Estimates, from a fitted model

# ML-estimated point of fusion [kelvin]; ML-estimated mean atomic volume [Å³]; ML-estimated heat conductivity [W/(m K)]; ML-estimated bulk modulus [GPa]; ML-estimated formation enthalpy [eV per atom]
tetragonal Ta5Se2 (I4/mmm, #139): 2200 18.56 9 90 -0.45
Nb2Te3: 1600 24.8 2.1 57 -0.55
TmBr3: 1200 33.7 1.3 17 -2.16
BaAs: 1500 35.7 1.4 36 -1.21
ZrCuGe: 1800 16.25 15 130 -0.64
CeC: 2100 18.91 11 90 -0.47
Hf3Sb2SeS: 1800 22.2 5.7 90 -1.13
Bi1.26In0.7Se3: 1000 27.5 0.67 41 -0.42
hexagonal Ge3O4 (P63/m, #176): 1100 13.97 5.7 57 -1.66
RuH (P213): 1400 8.02 51 250 0.04
Mn2Al: 1500 12.41 20 150 -0.20
Mn2GeTe4: 1000 28.4 1.6 28 -0.36
H5P: 120 12.37 3.9 3.6 0.05
K2BeBr4: 750 31.1 0.80 14 -1.77
K2TePtBr6Cl2: 620 31.4 0.44 15 -1.02
IO0.394S1.576: 410 30.7 1.3 10 -0.20
Gd0.7Sc0.3S1.01O0.015: 2300 20.3 15 100 -2.29
K3LaCl6: 940 32.2 1.0 17 -2.43
ErIr6Ge4: 1900 15.64 10 220 -0.52
Te3As2O11: 950 14.36 2.9 41 -1.25
Sc5Ir2: 1700 20.2 2.9 100 -0.76
CsSmBr4: 990 37.7 0.47 13 -2.22
Hf2Ir3Ge5: 1800 16.27 3.2 180 -0.66
CBr3: 270 28.8 1.5 9 0.00